Crystal  Method  Remark  Formation energy [eV per atom]
amorphous Ge27As25S48  ML-r2SCAN+D3  a learned potential made the glass  -0.13
melt-quenched amorphous 45Al₂O₃·38.5La₂O₃·16.5SiO₂  ML-r²SCAN  a learned potential made the glass  -3.38
amorphous As41Sb11Se48  ML-r2SCAN+D3  a learned potential made the glass  -0.02
melt-quenched amorphous Sb₁₈Se₄₅S₃₇  ML-r2SCAN+D3  a learned potential made the glass  0.01
melt-quenched amorphous 36.1Y₂O₃·63.9SiO₂  ML-r²SCAN  a learned potential made the glass  -3.40
melt-quenched amorphous Si₀.₈₆Ta₀.₁₄O₁.₂₆N₀.₅₄  ML-r²SCAN  a learned potential made the glass  -2.24
melt-quenched amorphous 68.1Ta₂O₅·31.9SiO₂  ML-r²SCAN  a learned potential made the glass  -2.89
amorphous Si10As14Te76  ML-r2SCAN+D3  a learned potential made the glass  0.09
melt-quenched amorphous 62.5Y₂O₃·33.3GeO₂·4.2Sc₂O₃  ML-r²SCAN  a learned potential made the glass  -3.32
melt-quenched amorphous Sc₀.₅₅Mg₀.₄₅O₁.₀₅₈N₀.₁₄₄  ML-r²SCAN  a learned potential made the glass  -2.92
amorphous Y45Al30Si25 oxide  ML-r²SCAN  a learned potential made the glass  -3.40
amorphous Au62Si38 oxynitride with 39% N  ML-r²SCAN  a learned potential made the glass  -1.43
amorphous Y55Fe42Ti3 oxide  ML-r²SCAN  a learned potential made the glass  -3.06
melt-quenched amorphous 44.1La₂O₃·52.9SiO₂·2.9Ta₂O₅  ML-r²SCAN  a learned potential made the glass  -3.45
melt-quenched amorphous Si₀.₅₁La₀.₄₆Y₀.₀₃O₁.₁₂₉N₀.₄₁₇  ML-r²SCAN  a learned potential made the glass  -2.81
melt-quenched amorphous Ga₂₄Ge₁₂Se₃₄S₃₀  ML-r2SCAN+D3  a learned potential made the glass  -0.46
melt-quenched amorphous Si₆As₁₃Se₂₁S₆₀  ML-r2SCAN+D3  a learned potential made the glass  -0.07
melt-quenched amorphous Al₄₀Se₄₀S₂₀  ML-r2SCAN+D3  a learned potential made the glass  -0.98
melt-quenched amorphous Si₀.₈Al₀.₁₆Sc₀.₀₄O₁.₀₁N₀.₅₉₃  ML-r²SCAN  a learned potential made the glass  -2.19
amorphous Si84La13Mg3 oxide  ML-r²SCAN  a learned potential made the glass  -3.02
melt-quenched amorphous 71.8SiO₂·28.2Sc₂O₃  ML-r²SCAN  a learned potential made the glass  -3.22
melt-quenched amorphous As₁₂Sb₉Te₇₉  ML-r2SCAN+D3  a learned potential made the glass  0.09
melt-quenched amorphous Ge₁₄As₂₃S₆₃  ML-r2SCAN+D3  a learned potential made the glass  -0.15
melt-quenched amorphous Ga₇Si₈Se₆₅S₂₀  ML-r2SCAN+D3  a learned potential made the glass  -0.15
amorphous Ti45Si41Ta14 oxide  ML-r²SCAN  a learned potential made the glass  -2.93
melt-quenched amorphous 56.8MgO·23.5Al₂O₃·19.8SiO₂  ML-r²SCAN  a learned potential made the glass  -2.98
melt-quenched amorphous Si₁₉As₁₆Te₆₅  ML-r2SCAN+D3  a learned potential made the glass  0.06
melt-quenched amorphous 42.9Al₂O₃·27.1MgO·22.9SiO₂·7.1TiO₂  ML-r²SCAN  a learned potential made the glass  -3.06
melt-quenched amorphous La0.52Si0.37Al0.11O1.23N0.31  ML-r²SCAN  a learned potential made the glass  -2.99
melt-quenched amorphous 63.9Al₂O₃·36.1SiO₂  ML-r²SCAN  a learned potential made the glass  -3.07
amorphous Si83Sc17 oxynitride with 5% N  ML-r²SCAN  a learned potential made the glass  -2.90
amorphous As57Ta26Mg17 oxide  ML-r²SCAN  a learned potential made the glass  -2.36